Compound & Functional & Remark & Mean coordination number \\
\hline
amorphous La9Se91 & ML-r2SCAN+rVV10 & a learned potential made the glass & 2.5 \\
glassy Nb22Se46Te32 & ML-r2SCAN+rVV10 & a learned potential made the glass & 3.3 \\
amorphous Si83H13B4 at 2.262 g/cm³ & ML-r2SCAN+rVV10 & a learned potential made the glass; the potential biases the coordination & 4.0 \\
glassy Ge23Sb24Se22Te31 & ML-r2SCAN+rVV10 & a learned potential made the glass & 2.8 \\
glassy C81H9Ba8O2 (2.555 g/cm3) & ML-r2SCAN+rVV10 & a learned potential made the glass; the potential biases the coordination & 3.7 \\
glassy Sb36Ga18In4Te42 & ML-r2SCAN+rVV10 & a learned potential made the glass & 3.1 \\
glassy Sb36As10Ge15Se39 & ML-r2SCAN+rVV10 & a learned potential made the glass & 2.8 \\
amorphous Si40H40Ti7N13 at 2.032 g/cm³ & ML-r2SCAN+rVV10 & a learned potential made the glass; the potential biases the coordination & 3.9 \\
glassy Ge25Sn14Te61 & ML-r2SCAN+rVV10 & a learned potential made the glass & 2.8 \\
glassy Sb8S53Ge39 & ML-r2SCAN+rVV10 & a learned potential made the glass & 2.8 \\
glassy Ge25Sn16Se59 & ML-r2SCAN+rVV10 & a learned potential made the glass & 2.8 \\
melt-quenched amorphous Ni84Ba16 & ML-r²SCAN & a learned potential made the glass & 11.1 \\